Rough figures, taken from calculations and perturbed at random

With approximate HSE06, we obtain for S on Si's site next to interstitial O in diamond cubic Si a Fermi-level-dependent binding energy at mid-gap of 0.33 eV.

Calculations on a complex of a single H interstitial and a single Sr atom replacing La at nearest-neighbour separation in rhombohedral LaAlO3 with approximate HSE06 yield a binding energy (attraction positive) for Sr_La(-1) + H_i(-1) → Sr_La–H_i(-2) of -0.35 eV.

Calculations on a single N atom replacing O directly beside a vacancy left by a missing La atom in hexagonal La2O3 [P-3m1] with approximate HSE06 yield a transition level for +2/+1 relative to the VBM of 2.08 eV.

Calculations on Li atom at an interstitial site [+1] in zinc-blende InP with approximate r2SCAN yield a migration barrier (in all three dimensions) of 0.87 eV.

Calculations on one Al atom in place of a host Si atom adjacent to the F_O substitutional defect in alpha-quartz SiO2 with approximate HSE06 yield a fixed-charge binding energy (q = -2) of -1.1 eV.

With approximate HSE06, we obtain for the Y_Al-N_i complex in wurtzite AlN [P63mc] a binding energy (positive if they attract) (Y_Al(0) + N_i(+1) → Y_Al–N_i(+1)) of 0.47 eV.

With approximate HSE06, we obtain for the Si_Hf-V_Hf pair in HfO2 [Pca21] (remark: Si_Hf–v_Hf(-4) may not be converged; v_Hf(-4) may not be converged; v_Hf can rearrange into a lower defect) an energy released by the reaction Si_Hf(0) + v_Hf(-4) → Si_Hf–v_Hf(-4) of 1.02 eV.

With approximate HSE06, we obtain for hafnium in place of one gallium atom paired with substitutional titanium on the gallium sublattice in beta-Ga2O3 a transition level above valence band (+2/+1) of 3.24 eV.

With approximate HSE06, we obtain for Al on Mg's site next to N on O's site in rock-salt MgO a neutral-state association energy of 4.93 eV.

With approximate HSE06, we obtain for a complex of B substituting for Si and a single N atom replacing O at nearest-neighbour separation in hafnon (HfSiO4) (remark: B_Si–N_O(+1) has rearranged away from the named sites) a stabilization energy of the pair in B_Si(0) + N_O(+1) → B_Si–N_O(+1) of 3.35 eV.

Calculations on the Zr-on-Al substitution in the first coordination shell of substitutional C on the O site in α-Al2O3 with approximate HSE06 (remark: C_O–Zr_Al(+7) has rearranged away from the named sites; C_O–Zr_Al(+7) may not be converged; the host may rearrange around C_O–Zr_Al(+7); C_O(+6) may not be converged) yield a Fermi-level-dependent binding energy at the valence band's top of -2.53 eV.

Calculations on C_O–V_O pair, q = 0 in quartz-type GeO2 (unpaired electrons: 2) with approximate r2SCAN yield a migration barrier (in all three dimensions) of 3.11 eV.

Calculations on diffusing Be interstitials carrying total charge +2 in SiC [F-43m] (3C) with approximate r2SCAN yield a rate-limiting migration barrier (in all three dimensions) of 2.41 eV.

Calculations on substitutional Si on the C site immediately neighbouring interstitial H in C [Fd-3m] with approximate HSE06 (remark: Si_C–H_i(0) is lower with its parts further apart) yield a +1/0 ionization level above the VBM of 1.72 eV.

With approximate HSE06, we obtain for N in place of one O atom next to Zn substituting for Sn in rutile SnO2 a binding energy of the complex formed via N_O(0) + Zn_Sn(-2) → N_O–Zn_Sn(-2) of -0.05 eV.

Calculations on a missing S atom beside substitutional Nb on the Mo sublattice in 2H-MoS2 [P63/mmc] with approximate HSE06 yield a complex binding energy for total charge 0 of -0.15 eV.

With approximate HSE06, we obtain for the 1NN complex of the C-on-Ge substitution with Sb at a site normally held by Ge in diamond-cubic Ge a neutral complex dissociation energy of 0.4 eV.

Calculations on the first-neighbour pair formed by the Cl-on-Te substitution and substitutional N on the Te site in zinc-blende ZnTe with approximate HSE06 yield a neutral complex dissociation energy of 2.92 eV.

With approximate HSE06, we obtain for one Ga atom in place of a host Zn atom immediately neighbouring one H atom in an interstitial position in zincite (ZnO) (remark: at or just beyond a band edge in HSE06) a position of the +2/0 level above the VBM of 2.84 eV.

With approximate HSE06, we obtain for the 1NN complex of a vacant W site with a vacancy on the Se sublattice in 2H-WSe2 (remark: a lower state of v_Se–v_W(-1) may be missing) a ε(0/-1) above the valence band maximum of 0.37 eV.

Calculations on substitutional Nb on the Ti sublattice paired with a vacancy on the O site in rutile TiO2 with approximate HSE06 (remark: sensitive to the host's soft mode; Nb_Ti–v_O(+3) may not be converged) yield a binding energy (positive if they attract) (Fermi level at the host's own trapped hole's level) of -0.1 eV.

With approximate r2SCAN, we obtain for C atom at an interstitial site [-2] in BeO [P63mc] (wurtzite) an energy barrier for diffusion (excluding formation) (in all three dimensions) of 1.19 eV.

With approximate r2SCAN, we obtain for P on interstitial sites [+5] in LiTaO3 (rhombohedral) (remark: In r2SCAN a form with the displaced host atom further from the guest, or the host further rearranged, lies up to 1.1 eV below the lowest compact form; The lowest form's or the saddle's largest moves, in the smaller cell and then in HSE06, add up to over 0.8 Å, so HSE06's value is less sure) a migration barrier (in all three dimensions) of 2.76 eV.

With approximate HSE06, we obtain for the Na_Ca-Na_Ca pair in fluorite CaF2 a binding energy (positive if they attract) (Na_Ca(-1) + Na_Ca(0) → Na_Ca–Na_Ca(-1)) of 0.03 eV.